Properties predicted by machine learning for real and hypothetical materials:

Si on V's site in InVO4 [I41/amd] was studied in ML-r²SCAN with HSE06 band edges (remark: further charges may be stable), where its acceptor ionization energy (0/1−) equals 1.28 eV.
Within ML-DD-RSH-CAM, H_i in potassium lithium strontium bromide KLiSrBr4 [No. 11] (remark: further charges may be stable) is found to have an acceptor ionization energy (0/1−) of 4.40 eV.